Estimated by a model fitted to DFT

Fm-3m Rh(100) on Pm-3m MgAu(100) was studied in ML-predicted r2SCAN+rVV10, where its work of separation per unit area equals 3.69 J/m2. Ta(110) [Im$\bar{3}$m] on a Sb$_{2}$Se$_{3}$(100) [Pnma] substrate was studied in ML-predicted r2SCAN+rVV10 (remark: this method failed a lab check: work of separation), where its work of separation per unit area equals 2.8 J/m2.